# Predictions of a model fitted to DFT (not first-principles results)

Calculations on the InGaAs (87.5% In)/InAlAs (25% In) interface grown on InP(110) with ML-HSE06 + spin-orbit coupling (remark: this method failed a lab check) yield an electron barrier from the first layer into the second of 0.87 eV.

With ML-HSE06 + spin-orbit coupling, we obtain for the InAlSb (37.5% In)/InAsP (31.25% P) interface grown on GaSb(001) (remark: this method failed a lab check) an electron barrier from the first layer into the second of -1.24 eV.

With ML-HSE06 + spin-orbit coupling, we obtain for the MgSSe (50% Se)/InGaAs (56.25% In) interface grown on InP(001) (remark: this method failed a lab check) an electron barrier from the first layer into the second of -1.13 eV.

Calculations on In0.25Al0.4375Ga0.3125Sb/AlAs0.375Sb0.625 on In0.75Al0.25As(001) with ML-HSE06 + spin-orbit coupling (remark: this method failed a lab check) yield an electron barrier from the first layer into the second of -0.08 eV.

With ML-HSE06 + spin-orbit coupling, we obtain for the In₀.₅Ga₀.₅As₀.₉₃₇₅Sb₀.₀₆₂₅/GaAsSb (93.75% Sb) interface grown on GaAs(001) (remark: this method failed a lab check) an electron barrier from the first layer into the second of 0.55 eV.

With ML-HSE06 + spin-orbit coupling, we obtain for InAs/CdS0.6875Te0.3125 on AlSb(001) (remark: this method failed a lab check) an electron barrier from the first layer into the second of 0.50 eV.

Calculations on the InP/AlAsSb (50% Sb) interface grown on InP(110) with ML-HSE06 + spin-orbit coupling (remark: this method failed a lab check) yield an electron barrier from the first layer into the second of 0.57 eV.

Calculations on the InAlP (18.75% In)/AlGaAs (12.5% Al) interface grown on AlAs₀.₅P₀.₅(110) with ML-HSE06 + spin-orbit coupling (remark: this method failed a lab check) yield an electron barrier from the first layer into the second of 0.30 eV.